Estimates for ideal, clean interfaces

We ran surrogate r²SCAN+rVV10 on In(101) on W2B(101) (CuAl2 structure) (remark: this method has passed no lab check, and failed one on pairs that react) and found that its work of separation is 2.8 J/m². We ran surrogate r²SCAN+rVV10 on I41/amd YSi2(103) on Pnnm RuSb2(010) (remark: this method failed a lab check: work of separation) and found that its work of separation is 1.4 J/m². When Pm-3n Nb3Au (100)/Fm-3m sodium chloride (100) is calculated with surrogate r²SCAN+rVV10 (remark: this method failed a lab check: work of separation), the work of separation is 0.6 J/m². When P-6m2 LiPd (10-11)/P-3m1 tantalum hemicarbide (10-10) is calculated with surrogate r²SCAN+rVV10, the work of separation is 3.6 J/m². We ran surrogate r²SCAN+rVV10 on Fm-3m lanthanum monoselenide (100)/P42/mnm CoGa3 (001) and found that its work of separation is 1.9 J/m². We ran surrogate r²SCAN+rVV10 on P6/mmm NdGa2 (10-11)/P63/mmc strontium (0001) and found that its work of separation is 1.5 J/m². When Im-3m Fe(111) on Fm-3m Ir2P(111) is calculated with surrogate r²SCAN+rVV10, the work of separation is 5 J/m². When Fd-3m MgCu2 (100)/R-3m Pt3Te4 (0001) is calculated with surrogate r²SCAN+rVV10, the work of separation is 1.3 J/m². When Pnma Pt3Ge2 (100)/Fm-3m lead sulfide (110) is calculated with surrogate r²SCAN+rVV10 (remark: this method failed a lab check: work of separation), the work of separation is 1.6 J/m². We ran surrogate r²SCAN+rVV10 on Pnma dicobalt silicide (001)/P63/mmc rhenium (0001) and found that its work of separation is 4.9 J/m². When I41/amd yttrium disilicide (001)/I-4 zinc gallium telluride (100) is calculated with surrogate r²SCAN+rVV10 (remark: this method failed a lab check: work of separation), the work of separation is 0.4 J/m². When a platinum (111)/tantalum monoboride (111) stack is calculated with surrogate r²SCAN+rVV10 (remark: this method has passed no lab check, and failed one on pairs that react), the work of separation is 5 J/m². When C2/m Pt3Si (10-1)/Fm-3m barium magnesium tungstate (110) is calculated with surrogate r²SCAN+rVV10 (remark: this method failed a lab check: work of separation), the work of separation is 1.4 J/m². We ran surrogate r²SCAN+rVV10 on P63/mmc Hf(0001) on P6/mmm SrAg5(0001) and found that its work of separation is 3 J/m². We ran surrogate r²SCAN+rVV10 on Pm-3m nickel monoaluminide (110)/Im-3m tungsten (100) and found that its work of separation is 4.2 J/m². We ran surrogate r²SCAN+rVV10 on P4/mbm YB4(001) on I-42m Zr3GeO8(001) (remark: this method failed a lab check: work of separation) and found that its work of separation is 3.4 J/m².